F3V (space group I4_1/a, no. 88); ML-r²SCAN+U; elastic shear modulus: 34.7 GPa
amorphous As39Sb30Te31; ML-r²SCAN (remark: a learned potential made the glass); εs: 35.8
PdGa5/Ga2AsP(110) interface; ML-r²SCAN; specific interface energy γi: 0.64 J/m^2
SnO (space group Cmcm), (010) surface, from the bulk band edges; ML-HSE; valence band maximum below the vacuum level: 4.94 eV
amorphous Hf83La12Ba5 oxide; ML-r²SCAN (remark: a learned potential made the glass); εs: 19.1
GaO3Ru (space group P-1, no. 2), oxygen vacancy; ML-HSE (remark: further charges may be stable); (0/-) thermodynamic transition level above the valence band edge: 1.17 eV
monolayer GaSe in contact with Ti3C2Cl2; ML-r²SCAN+rVV10; unrelaxed work of separation W_sep: 0.23 J/m^2
Pb3SnTi2O9 (space group Pmm2), Mn on Sn's site; ML-r²SCAN with HSE06 band edges (remark: further charges may be stable); (+/0) thermodynamic transition level above the valence band edge: 0.52 eV
Al9Mn3Zr2 (space group Cmcm, no. 63); ML-r²SCAN; ΔEf: -0.37 eV/atom
79PbO–15ZrO2–6SiO2 glass (mol%); ML-r²SCAN+rVV10 (remark: a learned potential made the glass); mass density (ρ): 7.48 g/cm3
ZrBr3 (space group P63/mcm); ML-PBEsol + spin-orbit coupling; electron-phonon resistivity at 300 K: 115 μΩ-cm
GeNi4O10Sc2 (space group I4_1/a, no. 88); ML-r²SCAN; high-frequency dielectric constant: 7.16
LaGaO3/BiAlO3 on SrSnO3(001); an ML model of a dielectric-dependent hybrid + spin-orbit coupling (remark: this method failed a lab check); valence band offset Ev(LaGaO3) − Ev(BiAlO3): -0.60 eV
monolayer PtTe2 in contact with Pt(100); ML-r²SCAN+rVV10 with HSE06 band edges (remark: this method failed a lab check); electron Schottky barrier: 1.00 eV
NaBr(110)/BaGeF6(01-12); ML-r²SCAN+rVV10 (remark: this method failed a lab check); interface separation energy: 0.41 J/m^2
HfNb2O5 (space group P2_1/c, no. 14); ML-r²SCAN; ΔEf: -3.01 eV/atom
CaPtF6(01-12)/AgCoO2(0001); ML-r²SCAN+rVV10 (remark: this method failed a lab check); interface separation energy: 0.97 J/m^2
Cr3O14P4 (space group P2_1/c, no. 14); ML-r²SCAN+U; ΔEf: -2.40 eV/atom
Mn3Be2GaCuSe7 (space group P-1); ML-r²SCAN+rVV10; elastic shear modulus: 23.0 GPa
Ni3Sn4/AlGaAs2(001) interface; ML-r²SCAN; specific interface energy γi: 0.94 J/m^2
SrHg(110) deposited on Mg3Nb6O11(01-12); ML-r²SCAN+rVV10 with HSE06 band edges (remark: this method failed a lab check); electron Schottky barrier: 0.51 eV
amorphous TbYO3/monolayer MoSe2 stack; ML-r²SCAN with hybrid band edges (remark: a learned potential made the glass; this method failed a lab check; 4f levels left out); conduction-edge offset (TbYO3 relative to MoSe2): 2.96 eV
Ga8LaNi6Rh2Y3 (space group P1, no. 1); ML-r²SCAN; estimated Eg: 0.00 eV
Ga3NiO3(010) surface (space group Pm, no. 6); ML-r²SCAN; electron work function: 4.54 eV